Machine-learning estimates, not calculations

- rock-salt KH(110) on cubic K2Se(110): surrogate r²SCAN+rVV10 separation work 0.55 J/m^2
- Cmcm Zr3AlN(001) on P4/mbm V3B2(201): surrogate r²SCAN+rVV10 separation work 3.83 J/m^2
- Pm-3n Mo3Si(100) on P42/mnm MoO2(100): surrogate r²SCAN+rVV10 separation work 2.89 J/m^2
- BaO-terminated cubic perovskite-type BaZrO3(001) covered by Pb(001): surrogate r²SCAN+rVV10 (remark: this method failed a lab check: a work of adhesion's change between two substrates) ideal work of separation (W_sep) 0.49 J/m^2
- trigonal Ta2C(01-11) on tetragonal CdSnAs2(110): surrogate r²SCAN+rVV10 (remark: this method failed a lab check: work of separation) separation work 1.96 J/m^2
- tetragonal TaO2(100) on rhombohedral Sb2Te3(0001): surrogate r²SCAN+rVV10 (remark: this method failed a lab check: work of separation) separation work 0.25 J/m^2
- cubic ZrN(100) on rock-salt InTe(100): surrogate r²SCAN+rVV10 separation work 1.19 J/m^2
- hexagonal Ti(0001) on hexagonal Ti2GaC(0001): surrogate r²SCAN+rVV10 separation work 4.36 J/m^2
- rhombohedral SrSn2As2(0001) on δ-Ni2Si(001): surrogate r²SCAN+rVV10 separation work 1.59 J/m^2
- cubic Ca(110) on monoclinic SrGa4O7(110): surrogate r²SCAN+rVV10 (remark: this method failed a lab check: work of separation) separation work 2.27 J/m^2
- hexagonal Pt2Ge(10-10) on fcc Cu(111): surrogate r²SCAN+rVV10 separation work 3.19 J/m^2
- cubic MgAu(111) on cubic HfRu(111): surrogate r²SCAN+rVV10 separation work 4.09 J/m^2
- cubic TiRu(100) on pyrite-type PtAs2(100): surrogate r²SCAN+rVV10 (remark: this method failed a lab check: work of separation) separation work 3.52 J/m^2
- Fd-3m LaMg2(110) on Fm-3m Th(110): surrogate r²SCAN+rVV10 separation work 2.07 J/m^2
- P6422 TaSi2(10-11) on Fm-3m ScS(100): surrogate r²SCAN+rVV10 separation work 1.48 J/m^2
- TiSi-terminated Mn5Si3-type Ti5Si3(0001) covered by Zn(0001): surrogate r²SCAN+rVV10 (remark: this method has passed no lab check, and failed one on pairs that react) ideal work of separation (W_sep) 2.23 J/m^2
- bcc Mo(110) on hexagonal LaZn5(11-21): surrogate r²SCAN+rVV10 separation work 3.38 J/m^2
- cubic PbTe(111) on trigonal BaMg2As2(0001): surrogate r²SCAN+rVV10 separation work 0.73 J/m^2
- hexagonal Ti2AlC(0001) on hcp Os(10-10): surrogate r²SCAN+rVV10 separation work 5.88 J/m^2
- rock-salt PaN(100) on D022 NbGa3(001): surrogate r²SCAN+rVV10 separation work 2.36 J/m^2
- P-62m Pd2Si(11-21) on Fm-3m Co(110): surrogate r²SCAN+rVV10 separation work 3.62 J/m^2
- cubic NiAl(110) on monoclinic TaAs2(20-1): surrogate r²SCAN+rVV10 separation work 2.25 J/m^2
- Aem2 Bi2TeO5(100) on Pnma NdScO3(100): surrogate r²SCAN+rVV10 separation work 1.18 J/m^2
- cubic MgPd(100) on orthorhombic Sr2SnS4(100): surrogate r²SCAN+rVV10 (remark: this method failed a lab check: work of separation) separation work 1.11 J/m^2
- P42/mnm CrO2(100) on Pm-3m VTc(100): surrogate r²SCAN+rVV10 separation work 3.92 J/m^2
- rhombohedral RbSmSe2(10-14) on monoclinic SrBi2O4(100): surrogate r²SCAN+rVV10 separation work 0.37 J/m^2
- Fd-3m ZrMo2(110) on R-3m NaHoS2(10-14): surrogate r²SCAN+rVV10 (remark: this method failed a lab check: work of separation) separation work 1.71 J/m^2
- grossite CaAl4O7(110) on orthorhombic BaCu2Se2(001): surrogate r²SCAN+rVV10 separation work 1.4 J/m^2
- face-centered cubic Ag(111) on cubic HfO2(110): surrogate r²SCAN+rVV10 (remark: this method failed a lab check: work of separation) separation work 0.87 J/m^2
- tetragonal CoPt(100) on β-Mg2Si(111): surrogate r²SCAN+rVV10 (remark: this method failed a lab check: work of separation) separation work 2.97 J/m^2
- tetragonal MgF2(110) on β-Zr2N2S(0001): surrogate r²SCAN+rVV10 separation work 0.71 J/m^2
- monoclinic NbSb2(20-1) on B2 HoMg(100): surrogate r²SCAN+rVV10 separation work 2.57 J/m^2